Estimates for ideal, clean interfaces

Within ML-estimated r2SCAN+rVV10, R-3c Ni3C(01-12) on Immm Na2PtO2(011) (remark: this method failed a lab check: work of separation) is found to have an ideal work of separation of 1.28 J/m2.

Within ML-estimated r2SCAN+rVV10, Os(0001) on TiAl-ended Ti3AlN(111) (antiperovskite structure) (remark: this method has passed no lab check, and failed one on pairs that react) is found to have an ideal work of separation of 5.76 J/m2.

Im-3m W(100) on Fm-3m LaTe(100) was studied in ML-estimated r2SCAN+rVV10, where its ideal work of separation equals 2.6 J/m2.

Fd-3m NdPt2(110) on Pm-3m TiIr3(110) was studied in ML-estimated r2SCAN+rVV10, where its ideal work of separation equals 4.53 J/m2.

Within ML-estimated r2SCAN+rVV10, RuO2(100) [P42/mnm]/Yb(111) [Fm-3m] is found to have an ideal work of separation of 4.13 J/m2.

PtIn2(110) [Fm-3m]/NiAs(10-10) [P63/mmc] was studied in ML-estimated r2SCAN+rVV10, where its ideal work of separation equals 1.61 J/m2.

PaAs(100) [Fm-3m]/InP(110) [F-43m] was studied in ML-estimated r2SCAN+rVV10 (remark: this method failed a lab check: work of separation), where its ideal work of separation equals 1.33 J/m2.

Within ML-estimated r2SCAN+rVV10, NbSi2(11−21) (C40 structure) covered by Cd(0001) (remark: this method has passed no lab check, and failed one on pairs that react) is found to have an ideal work of separation of 1.77 J/m2.

Within ML-estimated r2SCAN+rVV10, NiAl(110) on RuB2(210) (ruthenium diboride structure) (remark: this method has passed no lab check, and failed one on pairs that react) is found to have an ideal work of separation of 3.22 J/m2.

Zr3Te(110) [I-4]/NiMnSb(110) [F-43m] was studied in ML-estimated r2SCAN+rVV10, where its ideal work of separation equals 3.31 J/m2.

ScB2(0001) [P6/mmm]/SrF2(111) [Fm-3m] was studied in ML-estimated r2SCAN+rVV10 (remark: this method failed a lab check: work of separation), where its ideal work of separation equals 0.78 J/m2.

Within ML-estimated r2SCAN+rVV10, Sr(001) on N-ended TaN(10−12) (tungsten carbide structure) (remark: this method has passed no lab check, and failed one on pairs that react) is found to have an ideal work of separation of 1.96 J/m2.

Within ML-estimated r2SCAN+rVV10, Fm-3m CaO(100) on C2/c BiO2(11-1) is found to have an ideal work of separation of 0.89 J/m2.

Within ML-estimated r2SCAN+rVV10, Zr3Si(110) [P42/n]/Ni3Sn4(100) [C2/m] is found to have an ideal work of separation of 3.52 J/m2.

Within ML-estimated r2SCAN+rVV10, VRh3(100) [Pm-3m]/CoAl(100) [Pm-3m] is found to have an ideal work of separation of 5.52 J/m2.

VB(010) [Cmcm]/Ni(111) [Fm-3m] was studied in ML-estimated r2SCAN+rVV10, where its ideal work of separation equals 6.13 J/m2.

Pnma SrSnO3(010) on I4/mmm Sr3Ti2O7(001) was studied in ML-estimated r2SCAN+rVV10, where its ideal work of separation equals 2.76 J/m2.

Within ML-estimated r2SCAN+rVV10, Ta-terminated TaN(0001) (ε-TaN structure) covered by Ta(110) (remark: this method has passed no lab check, and failed one on pairs that react) is found to have an ideal work of separation of 5.6 J/m2.

Within ML-estimated r2SCAN+rVV10, Sb(0001) [R-3m]/ZrGe2(001) [Cmcm] is found to have an ideal work of separation of 0.74 J/m2.

NdOCl(001) [P4/nmm]/SrHfO3(001) [Pnma] was studied in ML-estimated r2SCAN+rVV10, where its ideal work of separation equals 0.82 J/m2.

Within ML-estimated r2SCAN+rVV10, Fd-3m LaRu2(111) on Fm-3m Al(100) is found to have an ideal work of separation of 2.8 J/m2.

Ni(100) [Fm-3m]/AlPO4(0001) [P3121] was studied in ML-estimated r2SCAN+rVV10 (remark: this method failed a lab check: work of separation), where its ideal work of separation equals 1.57 J/m2.

Within ML-estimated r2SCAN+rVV10, P6/mmm LaCu2(10-11) on P63/mmc MnSb(10-10) is found to have an ideal work of separation of 1.79 J/m2.

Fd-3m YRh2(111) on C2/c Al2Ge2O7(110) was studied in ML-estimated r2SCAN+rVV10 (remark: this method failed a lab check: work of separation), where its ideal work of separation equals 2.96 J/m2.